ML-r2SCAN gives SrZnOS (space group P4/nmm) (remark: without LO-TO splitting) a highest Γ-point phonon frequency of 529 1/cm. ML-r2SCAN0 gives Mg12CuMo6SeO30 (space group P-3c1) a ΔH_f of -2.46 eV atom⁻¹. ML-r2SCAN+rVV10 gives Ca5Pb2S2 (space group Cmce) a ΔH_f of -1.42 eV atom⁻¹. ML-HSE06 gives melt-quenched amorphous Ge25Sb24Se43Te8 (remark: a learned potential made the glass) a predicted bandgap without tail states of 1.62 eV. ML-HSE06+SOC gives the GaSb–Al0.25Ga0.75Sb heterointerface grown on AlP(001) (remark: this method failed a lab check) an E_c(Al0.25Ga0.75Sb) - E_c(GaSb) of -0.10 eV. ML-r2SCAN predicts that the (001) surface of Ta3Ge (space group Cmcm) has an electron work function of 4.26 eV. ML-r2SCAN+rVV10 predicts that the P2_1/m V2O5(001)/P-3m1 Ba5Ta4O15(0001) interface (remark: this method failed a lab check) has a work of separation of 0.39 J/m². ML-r2SCANh gives Ba4CaCdO6 (space group C2/c) a static dielectric constant ε_0 of 24.6. ML-HSE06 gives Ni on Ce's site in Ce2O3 (space group Pccn) (remark: further charges may be stable) an acceptor ionization energy (0/-) of 0.65 eV. ML-HSE06 predicts that La8Ag9Hg3Ru4O36 (space group P3m1) has a predicted energy gap of 0.24 eV. ML-r2SCAN with HSE06 band edges predicts that Pd2B/c-BN(110) (remark: this method failed a lab check) has a Schottky barrier Φ_n of 2.55 eV. ML-r2SCAN predicts that a-Fe14Ir19W67 (remark: a learned potential made the glass) has an energy of formation ΔE_f of 0.24 eV atom⁻¹. ML-r2SCAN predicts that Rh7GaP3 (space group R3m) has a bulk modulus K of 217 GPa. ML-r2SCAN gives yttrium oxyfluoride (space group P2_1/c) (at T = 300 K) a lattice thermal conductivity κ_pure of isotopically pure material of 7.6 W/mK. ML-r2SCAN gives the (10-1) surface plane of Ti2PtMg4 (space group C2/m) an electron work function of 3.51 eV. ML-r2SCAN+rVV10 with HSE06 band edges gives V(110) on Sr-ended SrSnO3(010) (orthorhombic perovskite structure) a Schottky barrier Φ_n of -0.22 eV.